Properties predicted by machine learning for possibly hypothetical materials:

* AlLuF6 (space group R-3): ML-r²SCAN bulk modulus K 18.5 GPa
* Cu2Pt3Ni (space group P4/mmm): ML-r²SCAN plasma energy ħω_p 6.32 eV
* AlN(000-1) contacted by Pd3Sn: ML-r²SCAN interface energy 2.10 J m-2
* La6Ti3N10 (space group C2/m): ML-r²SCAN shear modulus 60 GPa
* Mn solute in Ag at 400 K: ML-r²SCAN intergranular segregation free energy -0.02 eV
* Ag2CdZn2Ge2S7 (space group Pmn21): ML-r²SCAN static dielectric constant κ 9.7
* LiSbSiS3 (space group P21/m): ML-r²SCAN bulk modulus K 21.5 GPa
* Ta2KRb3Ag2O8(20-1) slab (space group C2/m): ML-r²SCAN E_surf 0.34 J m-2
* Co2GaSn (space group Fm-3m), (211) surface: ML-r²SCAN workfunction 4.48 eV
* ZnO(10-10) contacted by RuSb: ML-r2SCAN with HSE06 band edges (remark: this method failed a lab check) n-type SBH 0.18 eV
* SiGe(001) contacted by TiH2: ML-r²SCAN interface energy 1.13 J m-2
* I4/m Ga2Te5(100) on I-42d CuGaSe2(103): ML-r2SCAN+rVV10 with HSE06 band edges valence band offset of Ga2Te5 with respect to CuGaSe2 -0.41 eV